Machine-learning estimates for real and hypothetical materials (not calculations):

Compound; Symmetry; Theory; Debye temperature of the mean phonon frequency [K]
CuGa2F7; C2/c; ML-DFT-r2SCAN; 537
Cs9Nb2Cu6Ag3Te6S7; Pm; ML-r2SCAN+rVV10; 239
Zn2CN; R-3m; ML-DFT-r2SCAN; 716
K5CaTaP4; Cc; ML-r2SCAN+rVV10; 307
C13H17N3O (aminophenazone); P2_1; ML-DFT-r2SCAN; 2153
Rb2TiF6 (rubidium hexafluorotitanate); P-3m1; ML-DFT-r2SCAN; 462
orthorhombic cobalt monophosphide; -; ML-DFT-r2SCAN; 529
Na3Mg2P5O16; P2/c; ML-DFT-r2SCAN; 947
Ra3SrMg4F16; Cm; ML-DFT-r2SCAN; 479
Mn3Al2In2Si5Au3; C2; ML-DFT-r2SCAN; 375
SrSiH3N; P2_1/c; ML-DFT-r2SCAN; 1500
Ti3PdAl2N; Fd-3m; ML-DFT-r2SCAN; 542
Ag3As2O7; Imma; ML-DFT-r2SCAN; 629
AlAu2; Imma; ML-DFT-r2SCAN; 251
BaBeTe2; Pmc2_1; ML-DFT-r2SCAN; 301
Ca2InWS6; Cc; ML-DFT-r2SCAN; 378
BeNbF6; P312; ML-DFT-r2SCAN; 652
Te6O; P-31m; ML-DFT-r2SCAN; 228
In2FeSbTeAs2; C2/m; ML-r2SCAN+rVV10; 252
LiInCo4O8; F-43m; ML-DFT-r2SCAN; 840
AgBS2; R3c; ML-DFT-r2SCAN; 613
YScS3O12; P2; ML-r2SCAN+U; 975
SrMg2SbN; P4/mmm; ML-DFT-r2SCAN; 407
Ba4In2Ga7Pd5; Cmc2_1; ML-DFT-r2SCAN; 211